ML-r²SCAN+rVV10 with HSE06 band edges predicts that monolayer BiOBr on Cu(110) (remark: this method failed a lab check) has an n-SBH of -0.58 eV.
ML-r²SCAN+rVV10 with HSE06 band edges gives monolayer BiOBr on Ti2CCl2 (remark: this method failed a lab check) an n-SBH of -0.09 eV.
ML-r²SCAN+rVV10 with HSE06 band edges gives the ML InSe/TaN(100) interface (remark: this method failed a lab check) an n-SBH of 0.59 eV.
ML-r²SCAN+rVV10 with HSE06 band edges predicts that the ML ZrS3/Au(111) interface (remark: this method failed a lab check) has an n-SBH of 0.16 eV.
ML-r²SCAN+rVV10 with HSE06 band edges gives the ML PbI2/Mo(111) interface (remark: this method failed a lab check) an n-SBH of -0.32 eV.
ML-r²SCAN+rVV10 with HSE06 band edges predicts that the ML ZrS3/Cd(10-10) interface (remark: this method failed a lab check) has an n-SBH of 0.05 eV.
ML-r²SCAN+rVV10 with HSE06 band edges gives the ML BiOBr/Rh(100) interface (remark: this method failed a lab check) an n-SBH of -0.38 eV.
ML-r²SCAN+rVV10 with HSE06 band edges gives the ML arsenene/Ta(111) interface (remark: this method failed a lab check) an n-SBH of 1.31 eV.
ML-r²SCAN+rVV10 with HSE06 band edges gives the ML BiOBr/PtTe interface (remark: this method failed a lab check) an n-SBH of -0.04 eV.
ML-r²SCAN+rVV10 with HSE06 band edges predicts that the ML WSi2N4/Pd(100) interface (remark: this method failed a lab check) has an n-SBH of 1.08 eV.
ML-r²SCAN+rVV10 with HSE06 band edges predicts that monolayer SnO on Mg(0001) (remark: this method failed a lab check) has an n-SBH of 1.48 eV.
ML-r²SCAN+rVV10 with HSE06 band edges predicts that monolayer PtS2 on Cu(110) (remark: this method failed a lab check) has an n-SBH of 0.99 eV.
ML-r²SCAN+rVV10 with HSE06 band edges gives the ML WSi2N4/VTe2 interface (remark: this method failed a lab check) an n-SBH of 1.78 eV.
ML-r²SCAN+rVV10 with HSE06 band edges gives monolayer MoS2 on Cd(10-10) (remark: this method failed a lab check) an n-SBH of 0.35 eV.
ML-r²SCAN+rVV10 with HSE06 band edges gives the ML InSe/NiSi2(110) interface (remark: this method failed a lab check) an n-SBH of 0.52 eV.
ML-r²SCAN+rVV10 with HSE06 band edges gives the ML InSe/VTe2 interface (remark: this method failed a lab check) an n-SBH of 0.78 eV.
ML-r²SCAN+rVV10 with HSE06 band edges gives the ML h-BN/ZrSiSe interface (remark: this method failed a lab check) an n-SBH of 3.78 eV.
ML-r²SCAN+rVV10 with HSE06 band edges predicts that the ML Bi2Te3/HfSiS interface (remark: this method failed a lab check) has an n-SBH of -0.31 eV.
ML-r²SCAN+rVV10 with HSE06 band edges predicts that the ML WS2/ZrSiTe interface (remark: this method failed a lab check) has an n-SBH of 1.14 eV.
ML-r²SCAN+rVV10 with HSE06 band edges predicts that the ML InSe/Ti(0001) interface (remark: this method failed a lab check) has an n-SBH of 0.99 eV.
ML-r²SCAN+rVV10 with HSE06 band edges predicts that the ML α-In2Se3 (octahedral In down)/Mg(0001) interface (remark: this method failed a lab check) has an n-SBH of -0.30 eV.
ML-r²SCAN+rVV10 with HSE06 band edges predicts that the ML PtSe2/Pd(110) interface (remark: this method failed a lab check) has an n-SBH of 1.11 eV.
ML-r²SCAN+rVV10 with HSE06 band edges predicts that the ML MoTe2/In(001) interface (remark: this method failed a lab check) has an n-SBH of 0.46 eV.
ML-r²SCAN+rVV10 with HSE06 band edges gives monolayer MoTe2 on Al(111) (remark: this method failed a lab check) an n-SBH of 0.45 eV.